ML-DFT-r2SCAN gives crystalline HfZr on amorphous Al2O3 (remark: a learned potential made the glass) a work of separation W_sep without relaxation of 4.02 J/m².
ML-DFT-r2SCAN predicts that InIr in contact with a-ZrO2 (remark: a learned potential made the glass) has a work of separation W_sep without relaxation of 0.80 J/m².
ML-DFT-r2SCAN predicts that Os3V on amorphous ZrO2 (remark: a learned potential made the glass) has a work of separation W_sep without relaxation of 2.81 J/m².
ML-DFT-r2SCAN gives crystalline NbTaN2 in contact with a-HfO2 (remark: a learned potential made the glass) a work of separation W_sep without relaxation of 1.46 J/m².
ML-DFT-r2SCAN predicts that Re3Pb in contact with a-HfO2 (remark: a learned potential made the glass) has a work of separation W_sep without relaxation of 0.24 J/m².
ML-DFT-r2SCAN gives CoTc in contact with a-Al2O3 (remark: a learned potential made the glass) a work of separation W_sep without relaxation of 1.93 J/m².
ML-DFT-r2SCAN predicts that Sc3Be on amorphous HfO2 with 4.5 O/nm² between them (remark: a learned potential made the glass) has a work of separation W_sep without relaxation of 3.93 J/m².
ML-DFT-r2SCAN predicts that W3Ni in contact with a-HfO2 (remark: a learned potential made the glass) has a work of separation W_sep without relaxation of 2.76 J/m².
ML-DFT-r2SCAN gives Zn in contact with a-HfO2 (remark: a learned potential made the glass) a work of separation W_sep without relaxation of 0.84 J/m².
ML-DFT-r2SCAN gives Hf3Y in contact with a-Al2O3 (remark: a learned potential made the glass) a work of separation W_sep without relaxation of 3.69 J/m².
ML-DFT-r2SCAN predicts that NbW in contact with a-ZrO2, with 2 O/nm² at the interface (remark: a learned potential made the glass) has a work of separation W_sep without relaxation of 3.54 J/m².
ML-DFT-r2SCAN predicts that TiV in contact with a-HfSiO4 (remark: a learned potential made the glass) has a work of separation W_sep without relaxation of 2.97 J/m².
ML-DFT-r2SCAN gives Lu3Ta in contact with a-SiO2 (remark: a learned potential made the glass) a work of separation W_sep without relaxation of 3.52 J/m².
ML-DFT-r2SCAN gives Ir3V in contact with a-Al2O3 (remark: a learned potential made the glass) a work of separation W_sep without relaxation of 1.84 J/m².
ML-DFT-r2SCAN predicts that largely disordered MoHf on amorphous HfO2 with 4.5 O/nm² between them (remark: a learned potential made the glass) has a work of separation W_sep without relaxation of 3.70 J/m².
ML-DFT-r2SCAN predicts that crystalline Tl on amorphous Al2O3 with 7 O/nm² between them (remark: a learned potential made the glass) has a work of separation W_sep without relaxation of 2.20 J/m².